Surrogate-model predictions for known or invented materials (not calculations)

LaBi2 (I41/amd) by ML-DFT (r2SCAN) => ħω_p (intraband, unscreened) 3.75 eV
SnTaB4 (Immm) by ML-DFT (r2SCAN) => ħω_p (intraband, unscreened) 5.88 eV
rhodium scandium antimonide (RhSc₆Sb₂) (P-62m, #189) by ML-r²SCAN+rVV10 => ħω_p (intraband, unscreened) 1.92 eV
Zr3RuRh2Al3 (P-62m) by ML-DFT (r2SCAN) => ħω_p (intraband, unscreened) 3.16 eV
strontium magnesium iron oxide (Sr₂MgFe₄O₃) (P-4m2, #115) by ML-DFT (r2SCAN) => ħω_p (intraband, unscreened) 1.94 eV
hafnium aluminum carbide (Hf₄AlC₃) (P6₃/mmc, #194) by ML-DFT (r2SCAN) => ħω_p (intraband, unscreened) 3.35 eV
Zr2RuAl3 (P63/mmc) by ML-DFT (r2SCAN) => ħω_p (intraband, unscreened) 2.82 eV
barium scandium silver germanide (Ba₆Sc₁₈Ag₃Ge₈) (C2, #5) by ML-DFT (r2SCAN) => ħω_p (intraband, unscreened) 1.08 eV
Y₄CuGe₂Ir₄Rh (P3m1, #156) by ML-DFT (r2SCAN) => ħω_p (intraband, unscreened) 3.11 eV
niobium cobalt germanide (Nb₅Co₄Ge₄) (I4/m, #87) by ML-DFT (r2SCAN) => ħω_p (intraband, unscreened) 2.06 eV
intermetallic Ca₅PtAu₂ (Pbam, #55) by ML-DFT (r2SCAN) => ħω_p (intraband, unscreened) 2.96 eV
La2Ni3InP4 (P-4m2) by ML-DFT (r2SCAN) => ħω_p (intraband, unscreened) 3.06 eV